Estimates, from a fitted model

For each compound: ML-estimated Debye temperature [K]; ML-estimated bulk modulus [GPa]
potassium copper oxide (K5Cu3O): 170 13
cerium gallium silicide (Ce2Ga6Si19): 420 90
GdZn6: 330 78
intermetallic Ti2Nb: 230 120
LaYAl5PtAu: 330 100
Sn0.4Ga0.6: 220 55
calcium nickel palladium oxide (Ca3NiPdO6): 450 140
InPdPt2: 250 200
GeMo5C2 (I4/mcm, tetragonal): 490 280
Al2.87Si0.13Fe: 570 120
intermetallic Fe0.97Ca0.03: 450 150
SnAuI4Br3: 110 13
N5Li6Co2: 530 68
Ce9Nb26P12: 320 140
ZrAsRh (F-43m): 360 170
Tb4OsH6: 320 90
cesium arsenide (Cs2As5): 130 11
intermetallic LaGa3Ag: 290 78
intermetallic MnNi6Mo6: 450 250
CaAu2Al2: 230 90
intermetallic Nb3Ir4 (R-3, rhombohedral): 320 290
Sb4Rh2Br: 230 78
intermetallic NbPt2Sn: 160 190
strontium gallium aluminum germanide (SrGa0.5Al0.5Ge): 280 51
YGe2Au2: 210 100
barium rhodium silicide (BaRh2Si2) (I4/mmm, tetragonal): 300 71
CoPd4Rh5: 380 220
Hf3RbCN: 300 120
intermetallic TbNbSn: 230 90
BaNGe: 250 55
praseodymium silver germanide (PrAgGe): 290 80
EuNi2Si2: 330 110